Estimated by a model fitted to DFT

Task: estimate the surrogate r²SCAN+rVV10 result for R-3m HgIn(01-12) on Pm-3m Ni3Ge(110).
Answer: W_sep 3.3 J/m²

Task: estimate the surrogate r²SCAN+rVV10 result for the cubic Pd(110)/hexagonal Os(10-11) interface.
Answer: W_sep 4.73 J/m²

Task: estimate the surrogate r²SCAN+rVV10 result for the hexagonal AuSn(10-10)/rhombohedral Bi3Se4(0001) interface.
Answer: W_sep 0.47 J/m²

Task: estimate the surrogate r²SCAN+rVV10 result for F-43m GaP(111)B on P-3m1 Nd2O3(01-11).
Answer: W_sep 1.17 J/m²

Task: estimate the surrogate r²SCAN+rVV10 result for P4/nmm BiOF(001) on Pnnm FeAs2(101).
Answer: W_sep 0.51 J/m²

Task: estimate the surrogate r²SCAN+rVV10 result for P6422 TaSi2(10-10) on Fd-3m YIr2(111).
Answer: W_sep 4.56 J/m²

Task: estimate the surrogate r²SCAN+rVV10 result for a Ta(110)/Mg-terminated MgB2(0001) stack (remark: this method has passed no lab check, and failed one on pairs that react).
Answer: W_sep 3.07 J/m²

Task: estimate the surrogate r²SCAN+rVV10 result for the tetragonal V3B2(201)/rhombohedral Sr2NBr(10-14) interface (remark: this method failed a lab check: work of separation).
Answer: W_sep 1.43 J/m²

Q: What does surrogate r²SCAN+rVV10 give for the tetragonal Y2BiO2(103)/hexagonal Co(10-10) interface?
A: The W_sep is 1.84 J/m².

Task: estimate the surrogate r²SCAN+rVV10 result for the tetragonal Nb5Se4(110)/trigonal CaMg2N2(10-11) interface (remark: this method failed a lab check: work of separation).
Answer: W_sep 1.32 J/m²

Q: What does surrogate r²SCAN+rVV10 give for the cubic HfMo2(100)/orthorhombic YGe(001) interface?
A: The W_sep is 3.13 J/m².

Q: What does surrogate r²SCAN+rVV10 give for an Os(0001)/MgGa2O4(001) stack (remark: this method failed a lab check: a work of adhesion's change between two substrates)?
A: The W_sep is 1.17 J/m².